Q: What does ML-LDA give for Zr2NiGe2 (C2/m, no. 12)?
A: The formation energy is -0.87 eV atom⁻¹.

Task: estimate the ML-r²SCAN result for Hf2Si2Co (P4/mbm, no. 127).
Answer: formation energy -0.74 eV atom⁻¹

Task: estimate the ML-r2SCAN+rVV10 result for RbNa2ScCl6 (C2).
Answer: formation energy -2.32 eV atom⁻¹

Q: What does ML-r²SCAN give for Mg2RhSn (P63/mmc, no. 194)?
A: The formation energy is -0.49 eV atom⁻¹.